{"formula": "rhombohedral ZnBeTe₂", "sg": "R3m", "case": "Al_Be defect, in the growth environment that most promotes this defect", "xc": "ML-r2SCAN+rVV10 with HSE06 band edges", "remark": "further charges may be stable", "formation energy with Fermi level in mid gap [eV]": 0.65}
{"formula": "Zn4TeSe2S", "sg": "P63/mmc", "case": "interstitial H, in the growth that favours it most", "xc": "ML-r2SCAN+rVV10 with HSE06 band edges", "remark": "further charges may be stable", "formation energy with Fermi level in mid gap [eV]": 1.78}
{"formula": "tetragonal Ca₂ThGe₈O₂₀", "sg": "I422", "case": "V_O defect, in the growth environment that most promotes this defect", "xc": "ML-r2SCAN with HSE06 band edges", "remark": "further charges may be stable", "formation energy with Fermi level in mid gap [eV]": 0.61}
{"formula": "hexagonal Al₅C₃N", "sg": "P6₃/mmc", "case": "Si_Al defect, in the growth environment that most promotes this defect", "xc": "ML-r2SCAN with HSE06 band edges", "remark": "further charges may be stable", "formation energy with Fermi level in mid gap [eV]": -0.33}
{"formula": "monoclinic LaB₃O₆", "sg": "P2₁/c", "case": "Si_B defect, in the growth environment that most promotes this defect", "xc": "ML-r2SCAN with HSE06 band edges", "remark": "further charges may be stable", "formation energy with Fermi level in mid gap [eV]": 0.77}
{"formula": "orthorhombic MgGeN₂", "sg": "Pna2₁", "case": "C_N defect", "xc": "an ML model of the study of a defect (r2SCAN+rVV10, against HSE06's band edges)", "remark": "further charges may be stable", "defect's formation energy in mid-gap, under the growth that favours it [eV]": 2.69}
{"formula": "K3Li3P2", "sg": "R-3m", "case": "interstitial H, in the growth that favours it most", "xc": "ML-r2SCAN with HSE06 band edges", "remark": "further charges may be stable", "formation energy with Fermi level in mid gap [eV]": 0.84}
{"formula": "monoclinic Ba₂Bi₂O₅", "sg": "P2₁/c", "case": "Se_Bi defect", "xc": "an ML model of the study of a defect (r2SCAN, against HSE06's band edges, with one trapped carrier's self-interaction removed)", "remark": "further charges may be stable", "defect's formation energy in mid-gap, under the growth that favours it [eV]": 1.14}
{"formula": "orthorhombic Ba₄PtTi₂O₁₀", "sg": "Cmce", "case": "Sc_Pt defect, in the growth environment that most promotes this defect", "xc": "ML-r2SCAN with HSE06 band edges", "remark": "further charges may be stable", "formation energy with Fermi level in mid gap [eV]": 0.04}
{"formula": "monoclinic CsRb₂TlCl₄F₄", "sg": "P2", "case": "S_Cl defect, in the growth environment that most promotes this defect", "xc": "ML-r2SCAN with HSE06 band edges", "remark": "further charges may be stable", "formation energy with Fermi level in mid gap [eV]": 2.20}
{"formula": "orthorhombic HfSnS₃", "sg": "Pnma", "case": "Mg_Hf defect, in the growth environment that most promotes this defect", "xc": "ML-r2SCAN+rVV10 with HSE06 band edges", "remark": "further charges may be stable", "formation energy with Fermi level in mid gap [eV]": 0.77}
{"formula": "tetragonal Ga₂TeSe₂", "sg": "I4₁md", "case": "Ag_Te defect, in the growth environment that most promotes this defect", "xc": "ML-r2SCAN+rVV10 with HSE06 band edges", "remark": "further charges may be stable", "formation energy with Fermi level in mid gap [eV]": 1.90}
{"formula": "monoclinic Li₅ReO₆", "sg": "C2/m", "case": "W_Re defect, in the growth environment that most promotes this defect", "xc": "ML-r2SCAN with HSE06 band edges", "remark": "further charges may be stable", "formation energy with Fermi level in mid gap [eV]": 0.43}
{"formula": "tetragonal SrPbSIF", "sg": "P4/nmm", "case": "Hᵢ defect", "xc": "an ML model of the study of a defect (r2SCAN, against HSE06's band edges)", "remark": "further charges may be stable", "defect's formation energy in mid-gap, under the growth that favours it [eV]": 1.54}
{"formula": "Cd2SnGeP4", "sg": "I-4", "case": "Sb on Sn's site", "xc": "an ML model of the study of a defect (r2SCAN, against HSE06's band edges)", "remark": "further charges may be stable", "defect's formation energy in mid-gap, under the growth that favours it [eV]": 0.87}
{"formula": "cubic Ho₂CdTe₄", "sg": "Fd3̄m", "case": "Hᵢ defect", "xc": "an ML model of the study of a defect (r2SCAN+rVV10, against HSE06's band edges)", "remark": "further charges may be stable", "defect's formation energy in mid-gap, under the growth that favours it [eV]": 1.52}
{"formula": "cubic Si₃N₄", "sg": "Fd3̄m", "case": "As_Si defect, in the growth environment that most promotes this defect", "xc": "ML-r2SCAN with HSE06 band edges", "remark": "further charges may be stable", "formation energy with Fermi level in mid gap [eV]": 3.19}
{"formula": "orthorhombic MgAlO(BO₃)", "sg": "Ccc2", "case": "V_B defect, in the growth environment that most promotes this defect", "xc": "ML-r2SCAN with HSE06 band edges", "remark": "further charges may be stable", "formation energy with Fermi level in mid gap [eV]": 5.06}
{"formula": "monoclinic ordered BaSe₀.₂₅S₀.₇₅", "sg": "P2/m", "case": "S_Se defect, in the growth environment that most promotes this defect", "xc": "ML-r2SCAN+rVV10 with HSE06 band edges", "remark": "further charges may be stable", "formation energy with Fermi level in mid gap [eV]": -0.05}
{"formula": "rhombohedral CdCN₂", "sg": "R3̄m", "case": "Hᵢ defect, in the growth environment that most promotes this defect", "xc": "ML-r2SCAN with HSE06 band edges", "remark": "further charges may be stable", "formation energy with Fermi level in mid gap [eV]": 1.79}
{"formula": "cubic Hg₃Se₂F₂", "sg": "I2₁3", "case": "Fᵢ defect, in the growth environment that most promotes this defect", "xc": "ML-r2SCAN+rVV10 with HSE06 band edges", "remark": "further charges may be stable", "formation energy with Fermi level in mid gap [eV]": 0.78}
{"formula": "monoclinic Ba₂SiS₄", "sg": "P2₁/m", "case": "Fᵢ defect", "xc": "an ML model of the study of a defect (r2SCAN, against HSE06's band edges)", "remark": "further charges may be stable", "defect's formation energy in mid-gap, under the growth that favours it [eV]": 0.87}
{"formula": "cubic ordered Hg₀.₂₅Cd₀.₇₅Te", "sg": "P4̄3m", "case": "Fe_Cd defect, in the growth environment that most promotes this defect", "xc": "ML-r2SCAN+rVV10 with HSE06 band edges", "remark": "further charges may be stable", "formation energy with Fermi level in mid gap [eV]": 0.43}
{"formula": "monoclinic Rb₃GdV₂O₈", "sg": "P2₁", "case": "v_V defect, in the growth environment that most promotes this defect", "xc": "ML-r2SCAN with HSE06 band edges", "remark": "further charges may be stable", "formation energy with Fermi level in mid gap [eV]": 4.31}